Surrogate-model predictions

With ML-r²SCAN+rVV10, we obtain for the MgCu2 (111)/VTc (111) interface a W_sep of 3.6 J/m^2.
Calculations on Pm-3m TbHg(111) on P63/mmc Ta2AlC(0001) with ML-r²SCAN+rVV10 yield a W_sep of 3.3 J/m^2.